compound	symmetry	case	functional	result
Hf$_{3}$Pt$_{3}$Sb$_{4}$	I$\bar{4}$3d	-	ML-r2SCAN	α$_{el}$ 43.2 Å³ per formula unit
CMnTi	P$\bar{6}$2m	-	ML-r2SCAN	average sound speed v$_{avg}$ 6.19 km/s
Cr$_{4}$SbTe$_{3}$	P6$_{3}$/mmc	-	ML-r2SCAN	net magnetization 1.711 Bohr magnetons per atom
Al$_{3}$Ga$_{3}$IrPt$_{6}$Zr$_{15}$	P$\bar{6}$m2	-	ML-r2SCAN	fraction of daylight transmitted by a 10-nm-thick film 23.4 %
Cs2KCa2Cl7	I4/mmm	-	ML-HSE06	predicted min. direct gap 6.60 eV
silicon(IV) selenide	Ibam	$\mathrm{F_{Se}}$	ML-r2SCAN+rVV10, against HSE06's band edges	distance of the deepest charge transition level from the closer band edge 1.04 eV
In0.5Ga0.5Sb/Al0.6875Ga0.3125As0.25Sb0.75 on InP(001)	-	-	ML-HSE06 + spin-orbit coupling	predicted band gap E$_{g}$ of In$_{0.5}$Ga$_{0.5}$Sb 0.294 eV
YN(100)/MoO$_{3}$(100)	-	-	ML-r2SCAN+rVV10 with HSE06 band edges	CBO (YN − MoO$_{3}$) 0.36 eV
C$_{2}$CoN$_{7}$Sr$_{6}$	Amm2	-	ML-r2SCAN	specific heat at constant volume at 298 K 0.449 J/(g K)
As$_{2}$LuO$_{8}$Sc	I$\bar{4}$m2	at a temperature of 300 K	ML-r2SCAN	lattice thermal conductivity κ$_{l}$ in the c direction 8.0 W/(m K)
Ag$_{2}$Al$_{2}$Y	I4/mmm	-	ML-r2SCAN	optical absorption per unit volume of a small spherical particle in water between 400 and 700 nm 24.3 μm²/μm³
Rb3TaSe2S2	Fmm2	-	ML-r2SCAN shifted to the HSE06 gap + spin-orbit coupling	energy at which direct absorption first reaches 1 per micrometre 3.15 eV
Cs$_{2}$Se$_{3}$Ti	Cmce	-	ML-r2SCAN	elastic tensor component C$_{13}$ 11 GPa
HgC$_{4}$NH$_{3}$I	P$\bar{1}$	-	ML-r2SCAN + spin-orbit coupling	spin splitting of the valence band 0.00 meV
Cu2Cd2O5	R-3m	-	ML-HSE06	predicted min. direct gap 1.67 eV
La$_{3}$N$_{5}$S	Pmma	-	ML-r2SCAN	volume per atom 15.1 Å³/atom
Au$_{4}$Ca$_{2}$MgSb$_{3}$	P$\bar{4}$m2	-	ML-r2SCAN	reflectance at a wavelength of 450 nm 50.3 %
Ag$_{2}$CaS$_{3}$SeSn	P1	-	ML-r2SCAN+rVV10	elastic tensor component C$_{11}$ 65 GPa
AuInPt$_{4}$V$_{2}$	P4mm	-	ML-r2SCAN	reflectance at a wavelength of 633 nm 59.0 %
Pd$_{3}$Te$_{4}$YZn	P$\bar{3}$m1	-	ML-r2SCAN	elastic tensor component C$_{11}$ 95 GPa
CdCs$_{4}$P$_{2}$	R$\bar{3}$m	-	ML-r2SCAN+rVV10	energy offset between the first and second valence bands 0.211 eV
BeY2O4	P2/m	-	ML-r2SCAN+rVV10	net magnetization 0.000 Bohr magnetons per atom
CsVP2S7	C2	-	ML-r2SCAN+rVV10	phonon contribution to the Helmholtz free energy (T = 1000 K) -341 meV atom⁻¹
NaO$_{6}$ScSi$_{2}$	C2/c	-	ML-r2SCAN	elastic tensor component C$_{12}$ 68 GPa